Rough figures, taken from calculations and perturbed at random

{"formula": "Hf0.5Zr0.5O2 in hafnia's polar orthorhombic form, with Hf and Zr in alternate (001) planes", "case": "nearest-neighbour configuration of interstitial H and La occupying one Zr site", "xc": "approximate HSE06", "0/-2 charge-state transition energy above the VBM [eV]": 3.75}
{"formula": "θ-Al2O3", "sg": "C2/m", "case": "N at an O site next to Si on the Al site", "xc": "approximate HSE06", "binding energy of the pair in charge state +1 [eV]": 0.44}